Surrogate-model predictions

| formula | functional | remark | ideal work of separation [J/m²] |
|---|---|---|---|
| Pd2Si (11-21) grown on MgTi2O5 (001) | surrogate r2SCAN+rVV10 | this method failed a lab check: work of separation | 1.49 |
| I-4 Cu2ZnSnS4(001) on R-3m NaLuS2(10-14) | surrogate r2SCAN+rVV10 | - | 1.03 |
| P63mc CdSe(11-20) on Fm-3m MnS(100) | surrogate r2SCAN+rVV10 | - | 0.53 |
| PtSb (10-11) grown on TaNi3 (010) | surrogate r2SCAN+rVV10 | - | 3.6 |